Predictions of a model fitted to DFT for known or invented materials (not simulated directly):

Within ML-r2SCAN+rVV10, I4/mmm In(110) on Pnma CaSnO3(010) (remark: this method failed a lab check) is found to have a work of separation of 1.20 J/m².
A dilute Sn dopant in body-centered cubic Ni was studied in ML-DFT-r2SCAN, where its heat of solution from its element equals 0.05 eV.